AgGeSb in C2; ML-r²SCAN+rVV10; shear modulus 22 GPa
junction between AlAsP (P content 31.25%) and HgZnS (Hg content 50%) on a (001) GaAs substrate; ML-HSE06+SOC (remark: this method failed a lab check); hole barrier from the first layer into the second 0.5 eV
junction between Si and SiGe (Ge content 59.375%) on a (001) Si0.34375Ge0.65625 substrate; ML-HSE06+SOC (remark: this method failed a lab check); electron barrier from the first layer into the second 0.5 eV
Ti2AlN on H-terminated diamond(110); ML-r²SCAN with HSE06 band edges (remark: this method failed a lab check); electron barrier 4.9 eV